Estimates from a network trained on simulations for materials that may not exist (not simulated directly).

We ran ML-r2SCAN meta-GGA on melt-quenched amorphous Mg-Hf-Zr-O (cation ratio Mg:Hf:Zr = 66:22:12) (remark: a learned potential made the glass) and found that its static relative permittivity is 14.7.
We ran ML-r2SCAN meta-GGA on melt-quenched amorphous Si-doped MgO (12 cation % Si) (remark: a learned potential made the glass) and found that its static relative permittivity is 9.4.
We ran ML-r2SCAN meta-GGA on amorphous Hf95Ni5 oxynitride with 41% N (remark: a learned potential made the glass) and found that its static relative permittivity is 24.1.
We ran ML-r2SCAN meta-GGA on melt-quenched amorphous IGZO (Zn:In:Ga = 55:38:7) (remark: a learned potential made the glass) and found that its static relative permittivity is 14.1.
When melt-quenched amorphous Zn-Mg-Ga-O (cation ratio Zn:Mg:Ga = 71:15:14) is calculated with ML-r2SCAN meta-GGA (remark: a learned potential made the glass), the static relative permittivity is 11.6.
We ran ML-r2SCAN meta-GGA on melt-quenched amorphous Zn-Ge-W-Ga-O (cation ratio Zn:Ge:W:Ga = 46:25:16:13) (remark: a learned potential made the glass) and found that its static relative permittivity is 11.0.
We ran ML-r2SCAN meta-GGA on melt-quenched amorphous Si17.6Al14.3Zr9O28.4N30.8 (remark: a learned potential made the glass) and found that its static relative permittivity is 12.0.
When melt-quenched amorphous Si-Y-Al-O (cation ratio Si:Y:Al = 49:40:11) is calculated with ML-r2SCAN meta-GGA (remark: a learned potential made the glass), the static relative permittivity is 9.7.
We ran ML-r2SCAN meta-GGA on melt-quenched amorphous Sn-In-Al-O (cation ratio Sn:In:Al = 41:32:27) (remark: a learned potential made the glass) and found that its static relative permittivity is 13.7.
We ran ML-r2SCAN meta-GGA on melt-quenched amorphous IZO (Zn:In = 87:13) (remark: a learned potential made the glass) and found that its static relative permittivity is 12.8.
We ran ML-r2SCAN meta-GGA on melt-quenched amorphous Ga-Ge-Si-O (cation ratio Ga:Ge:Si = 44:34:22) (remark: a learned potential made the glass) and found that its static relative permittivity is 7.50.
When melt-quenched amorphous Zr-Al-Si-Hf-O (cation ratio Zr:Al:Si:Hf = 34:24:23:19) is calculated with ML-r2SCAN meta-GGA (remark: a learned potential made the glass), the static relative permittivity is 13.3.
We ran ML-r2SCAN meta-GGA on melt-quenched amorphous Ti-Y-Mg-O (cation ratio Ti:Y:Mg = 35:35:30) (remark: a learned potential made the glass) and found that its static relative permittivity is 19.3.
When amorphous Ta59Ca41 oxide is calculated with ML-r2SCAN meta-GGA (remark: a learned potential made the glass), the static relative permittivity is 15.8.
When melt-quenched amorphous Zn-Pb-W-Al-O (cation ratio Zn:Pb:W:Al = 44:27:19:10) is calculated with ML-r2SCAN meta-GGA (remark: a learned potential made the glass), the static relative permittivity is 15.9.
When melt-quenched amorphous Si34.8Ba7.6O18.4N39.2 is calculated with ML-r2SCAN meta-GGA (remark: a learned potential made the glass), the static relative permittivity is 9.4.
We ran ML-r2SCAN meta-GGA on melt-quenched amorphous Ga-Al-Ge-O (cation ratio Ga:Al:Ge = 62:20:18) (remark: a learned potential made the glass) and found that its static relative permittivity is 10.3.
We ran ML-r2SCAN meta-GGA on melt-quenched amorphous Si18Ti12.5Ca11.3O30.3N28 (remark: a learned potential made the glass) and found that its static relative permittivity is 14.6.
When melt-quenched amorphous Si33.5Ca8.4O23.8N34.3 is calculated with ML-r2SCAN meta-GGA (remark: a learned potential made the glass), the static relative permittivity is 8.8.
We ran ML-r2SCAN meta-GGA on melt-quenched amorphous Si33.3B2.9O49.8N14 (remark: a learned potential made the glass) and found that its static relative permittivity is 4.56.
We ran ML-r2SCAN meta-GGA on melt-quenched amorphous IZO (Zn:In = 71:29) (remark: a learned potential made the glass) and found that its static relative permittivity is 13.6.
We ran ML-r2SCAN meta-GGA on melt-quenched amorphous ITZO (In:Sn:Zn = 45:29:26) (remark: a learned potential made the glass) and found that its static relative permittivity is 15.4.
When amorphous Al51Ti27Hf22 oxide is calculated with ML-r2SCAN meta-GGA (remark: a learned potential made the glass), the static relative permittivity is 15.4.
When melt-quenched amorphous Mg-Si-O (cation ratio Mg:Si = 52:48) is calculated with ML-r2SCAN meta-GGA (remark: a learned potential made the glass), the static relative permittivity is 7.15.
We ran ML-r2SCAN meta-GGA on amorphous S88Sr12 oxynitride with 57% N (remark: a learned potential made the glass) and found that its static relative permittivity is 7.9.
When amorphous Si58N35Zn7 oxynitride with 14% N is calculated with ML-r2SCAN meta-GGA (remark: a learned potential made the glass), the static relative permittivity is 6.12.
When melt-quenched amorphous Ba-Ti-Ge-Ta-O (cation ratio Ba:Ti:Ge:Ta = 40:33:20:7) is calculated with ML-r2SCAN meta-GGA (remark: a learned potential made the glass), the static relative permittivity is 14.3.
We ran ML-r2SCAN meta-GGA on amorphous Ni59Hf32Mo9 oxide (remark: a learned potential made the glass) and found that its static relative permittivity is 15.9.
We ran ML-r2SCAN meta-GGA on melt-quenched amorphous Si0.086B0.914:H (19 at.% H, mass density 1.876 g cm⁻³) (remark: a learned potential made the glass) and found that its static relative permittivity is 11.3.
When melt-quenched amorphous Mg-Ti-Ge-O (cation ratio Mg:Ti:Ge = 71:23:6) is calculated with ML-r2SCAN meta-GGA (remark: a learned potential made the glass), the static relative permittivity is 13.6.
When amorphous La68H20C12 at 1.937 g/cm³ is calculated with ML-r2SCAN meta-GGA (remark: a learned potential made the glass), the static relative permittivity is 17.5.
We ran ML-r2SCAN meta-GGA on melt-quenched amorphous Ta-Pb-Bi-O (cation ratio Ta:Pb:Bi = 65:20:15) (remark: a learned potential made the glass) and found that its static relative permittivity is 21.7.